Machine-learning estimates, not calculations

4H-SiC, complex formed by silicon-site gallium and silicon-site vanadium / estimated HSE (remark: shallow levels aren't counted) / (−/2−) defect level above the top of the valence band 2.56 eV
monoclinic HfO2, Mo on the Hf site paired with Se in place of one O atom / ML-HSE06 / binding energy when E_F lies at the host's own trapped hole's level -2.91 eV